Neural-network predictions for real and hypothetical materials (not first-principles results).

We ran ML-r²SCAN on platinum dialuminide (PtAl2) (Fm-3m, no. 225) and found that its intrinsic resistivity at 300 K is 6.7 μΩ·cm.

When a-SiO2/a-HfO2 (oxide layer: 50% Eu + 50% P) is calculated with ML-r²SCAN (remark: a learned potential made the glass; this method failed a lab check; the HfO2 is largely crystalline), the ΔVth is -0.412 V.

We ran ML-r2SCAN with HSE06 band edges on a La_Ca center in Ba2Ca(AlO3)2 (C2/m, no. 12) (in the growth that favours it most) (remark: further charges may be stable) and found that its formation energy (EF = Eg/2) is -0.92 eV.

We ran ML-HSE06 + spin-orbit coupling on In0.1875Ga0.8125As/Si0.96875Sn0.03125 on Ge(001) (remark: this method failed a lab check) and found that its ΔEv (first layer relative to the second layer) is 0.08 eV.

We ran ML-r2SCAN, quasi-harmonic to first order on Al8SnO14 (R-3c, no. 167) and found that its r2SCAN-calculated average linear thermal expansivity at T = 300 K is 5.2 ppm/K.

We ran ML-r²SCAN on SrCeWO6 (P42nm, no. 102) and found that its static εr is 28.3.

We ran ML-r2SCAN, quasi-harmonic to first order on Tl3V2SbO12 (Pna21) and found that its r2SCAN-calculated average linear thermal expansivity at T = 300 K is 6.8 ppm/K.

We ran ML-r2SCAN with HSE06 band edges on N on Se's site in GeSiSe4 (I-4) (remark: further charges may be stable) and found that its acceptor ionization energy (0/-) is 0.65 eV.